Cs₂Zn₃SiP₄ [No. 9], point defect V_P, in the growth that favours it most
functional: ML-r2SCAN with HSE06 band edges
remark: further charges may be stable
E_form (EF at midgap): 1.31 eV

Ca₃Hf₃SiAg₆O₁₄ [No. 149]
functional: ML-r2SCAN meta-GGA
effective mass of electrons: 0.61 m_e

zirconium iron oxide Zr₃FeO [No. 62]
functional: ML-DFT (PBEsol)
predicted E_gap: 0.00 eV

silver indium sulfide (101) on rubidium azide (101)
functional: ML-r2SCAN+rVV10 with HSE06 band edges
VBO (AgInS₂ − RbN₃): 1.19 eV